Estimated by a model fitted to DFT

According to ML-HSE06, a Mg-for-Ga substitution complexed with a Cd-for-Ga substitution (Mg_Ga–Cd_Ga) in monoclinic Ga2O3 (remark: shallow levels aren't counted) has a (−1/−2) CTL above the VBM of 1.51 eV.
At the estimated HSE06 level, a Be interstitial complexed with a Hf-for-Ga substitution (Be_i–Hf_Ga) in wurtzite GaN (remark: shallow levels aren't counted) shows a (+3/+1) CTL above the VBM of 2.84 eV.
According to ML-estimated HSE06, a B-for-Zr substitution complexed with an Al-for-Zr substitution (B_Zr–Al_Zr) in monoclinic ZrO2 (remark: shallow levels aren't counted) has a (0/−2) CTL above the VBM of 1.51 eV.
At the ML-predicted HSE06 level, a missing La atom complexed with a Nb-for-La substitution (v_La–Nb_La) in A-La2O3 (remark: shallow levels aren't counted) shows a (−2/−3) CTL above the VBM of 4.29 eV.
At the ML-HSE06 level, Ag on C's site next to Be on C's site in 3C-SiC (F-43m) (remark: shallow levels aren't counted) shows a (0/−1) CTL above the VBM of 1.24 eV.
At the ML-predicted HSE06 level, Ni on Hf's site next to Re on Hf's site in HfO2 (Pca21) (remark: shallow levels aren't counted) shows a (−6/−7) CTL above the VBM of 5.72 eV.
According to ML-estimated HSE06, a Mn interstitial complexed with a C-for-O substitution (Mn_i–C_O) in bixbyite In2O3 (remark: shallow levels aren't counted) has a (+8/+6) CTL above the VBM of 0.76 eV.
At the ML-HSE06 level, Ag on Al's site next to Ca on Al's site in wurtzite AlN (P63mc) (remark: shallow levels aren't counted) shows a (0/−1) CTL above the VBM of 1.13 eV.
At the estimated HSE06 level, interstitial Cl next to interstitial K in diamond cubic Si (Fd-3m) (remark: shallow levels aren't counted) shows a (+1/0) CTL above the VBM of 0.91 eV.
According to estimated HSE06, Li on Si's site next to Y on Si's site in beta-Si3N4 (P63/m) (remark: shallow levels aren't counted) has a (−1/−2) CTL above the VBM of 1.87 eV.
At the ML-estimated HSE06 level, a H interstitial complexed with a Si-for-F substitution (H_i–Si_F) in fluorite CaF2 (remark: shallow levels aren't counted) shows a (−1/−3) CTL above the VBM of 8.02 eV.
According to ML-estimated HSE06, a Ni interstitial complexed with a Be interstitial (Ni_i–Be_i) in cubic C (Fd-3m, no. 227) (remark: shallow levels aren't counted) has a (+2/+1) CTL above the VBM of 0.85 eV.
According to ML-HSE06, Sc on Zr's site next to a vacancy of O in HfZrO4 (Pc) (an ordered alloy) (remark: shallow levels aren't counted) has a (0/−1) CTL above the VBM of 4.26 eV.
At the estimated HSE06 level, C on In's site next to Ta on Ga's site in CuAu-I ordered InGaAs2 (P-4m2) (an ordered alloy) (remark: shallow levels aren't counted) shows a (+2/+1) CTL above the VBM of 0.29 eV.
At the estimated HSE06 level, interstitial O complexed with a Zr-for-In substitution (O_i–Zr_In) in monoclinic ZnGaInO4 (P2/m, no. 10) (an ordered alloy) (remark: shallow levels aren't counted) shows a (+1/−1) CTL above the VBM of 2.35 eV.
According to ML-predicted HSE06, a C interstitial complexed with a Cl-for-O substitution (C_i–Cl_O) in alpha-Al2O3 (remark: shallow levels aren't counted) has a (0/−1) CTL above the VBM of 4.9 eV.